Surrogate-model predictions

ML-estimated HSE06 predicts that the La_B-Li_B pair in bulk hexagonal BN has a pair binding energy at total charge +2 of 2.51 eV.
surrogate HSE06 predicts that the C_O-N_i pair in α-quartz SiO2 has a charge-neutral pair binding energy of 3.53 eV.
estimated HSE06 predicts that a nearest-neighbor pair of P replacing a Ga atom and a Be atom occupying a Ga site in wurtzite GaN (P63mc) has a fixed-charge binding energy (q = +1) of 1.01 eV.
surrogate HSE06 gives Sb at a site normally held by Ge adjacent to In substituting for Ge in rutile GeO2 a neutral complex dissociation energy of 3.84 eV.
ML-predicted HSE06 gives the Cd_Hf-Sb_Zr complex in HfZrO4 (Pc) (an ordered alloy) an association energy for Cd_Hf(-1) + Sb_Zr(+1) → Cd_Hf–Sb_Zr(0) of 0.35 eV.
ML-estimated HSE06 gives Y replacing a Sn atom beside Si substituting for O in alpha-SnO (P4/nmm) a Fermi-level-dependent binding energy at the valence band's top of -0.42 eV.
estimated HSE06 predicts that the Hf_In-Y_In complex in zinc-blende InP (F-43m) has a binding energy evaluated at mid-gap of 0.02 eV.
estimated HSE06 predicts that the C_Te-Ga_Te pair in zinc-blende CdTe (F-43m) has a binding energy in the neutral charge state of 0.77 eV.
surrogate HSE06 predicts that the N-on-S substitution and the N interstitial side by side in zinc-blende ZnS has a binding energy of the pair in charge state -1 of 0.7 eV.
ML-predicted HSE06 gives substitutional carbon on the tungsten sublattice next to interstitial copper in bulk 2H-WS2 a binding energy for all-neutral constituents of 2.09 eV.
ML-predicted HSE06 predicts that Hf on Si's site next to interstitial Fe in β-Si3N4 has a binding energy (positive if they attract) (Hf_Si(-2) + Fe_i(0) → Hf_Si–Fe_i(-2)) of 1.13 eV.
ML-HSE06 predicts that W on Ti's site next to interstitial F in rutile (TiO2) has a binding energy (Fermi level at the host's own trapped hole's level) of -0.15 eV.
estimated HSE06 predicts that silicon replacing an aluminum atom beside substitutional manganese on the aluminum sublattice in theta-Al2O3 has a Fermi-level-dependent binding energy at mid-gap of 0.67 eV.
ML-predicted HSE06 gives the 1NN complex of Be on the Ga sublattice with an empty P lattice site in zinc-blende GaP (F-43m) a binding energy (positive if they attract) (Be_Ga(-1) + v_P(+3) → Be_Ga–v_P(+2)) of 1.44 eV.
surrogate HSE06 predicts that Al on Si's site next to S on O's site in orthorhombic Si2N2O has an energy gain upon Al_Si(0) + S_O(+1) → Al_Si–S_O(+1) of 1.72 eV.
estimated HSE06 gives the Mn_Al-N_i complex in wurtzite AlN a reaction energy gain for Mn_Al(0) + N_i(0) → Mn_Al–N_i(0) of 1.7 eV.
ML-HSE06 gives substitutional In on the Zr site paired with substitutional Ga on the O site at nearest-neighbour distance in monoclinic ZrO2 (P21/c) a binding energy (positive if they attract) (Ga_O(-1) + In_Zr(-1) → Ga_O–In_Zr(-2)) of 0.31 eV.
estimated HSE06 gives the Ca_Mg-H_i pair in rock-salt MgO an energy released by the reaction Ca_Mg(0) + H_i(+1) → Ca_Mg–H_i(+1) of 0.13 eV.
ML-HSE06 hybrid DFT predicts that Sb on Si's site next to vanadium (V, which isn't a vacancy) on Ge's site in zinc-blende SiGe (F-43m) (an ordered alloy) has an E_bind for neutral pair from neutral constituents (isolated defects minus complex) of 1.91 eV.
estimated HSE06 predicts that a nearest-neighbor pair of Ti in place of one Hf atom and K in place of one Hf atom in o-HfO2 (Pca21) has a fixed-charge binding energy for K_Hf(-3) + Ti_Hf(-1) → K_Hf–Ti_Hf(-4) of -0.15 eV.
ML-HSE06 gives Se on O's site next to Ta on Ga's site in InGaZnO4 (P2/m) (an ordered alloy) a binding energy for all-neutral constituents of -0.1 eV.
estimated HSE06 predicts that a vacant Si site adjacent to P at a site normally held by Si in 4H-SiC has a binding energy (attraction positive) for P_Si(+1) + v_Si(-3) → P_Si–v_Si(-2) of 1.6 eV.
ML-estimated HSE06 gives C substituting for Si and a single Co interstitial on neighbouring sites in diamond cubic Si an energy released by the reaction C_Si(0) + Co_i(0) → C_Si–Co_i(0) of 0.08 eV.
surrogate HSE06 gives In on Ga's site next to interstitial Co in β-Ga2O3 a complex binding energy, In_Ga(0) + Co_i(+1) → In_Ga–Co_i(+1) of -0.01 eV.
ML-HSE06 predicts that Ca substituting for Zn and Ag at a site normally held by Zn side by side in wurtzite ZnO has an association energy for Ag_Zn(+1) + Ca_Zn(0) → Ag_Zn–Ca_Zn(+1) of 0.06 eV.
ML-HSE06 predicts that a complex of the In-on-Y substitution and the Zr_Y substitutional defect at nearest-neighbour separation in bixbyite Y2O3 has a defect-pair binding energy for In_Y(-1) + Zr_Y(0) → In_Y–Zr_Y(-1) of 0.56 eV.
surrogate HSE06 predicts that indium at a molybdenum site paired with oxygen on the sulfur site in bulk 2H-MoS2 has a binding energy of the -1 complex of 0.36 eV.
surrogate HSE06 gives a Co_i interstitial beside substitutional In on the Ge sublattice in α-Ge a fixed-charge binding energy for In_Ge(-1) + Co_i(+1) → In_Ge–Co_i(0) of 0.38 eV.
estimated HSE06 gives Te on O's site next to interstitial K in wurtzite BeO a binding energy for all-neutral constituents of 1.15 eV.
surrogate HSE06 gives the Zr-on-W substitution next to S occupying one Se site in 2H-WSe2 (P63/mmc) a binding energy for E_F pinned at mid-gap of 0.11 eV.
ML-HSE06 gives substitutional Sr on the La site in the first coordination shell of one Cl atom in place of a host O atom in A-La2O3 a stabilization energy of the pair in Cl_O(+3) + Sr_La(0) → Cl_O–Sr_La(+3) of 0.55 eV.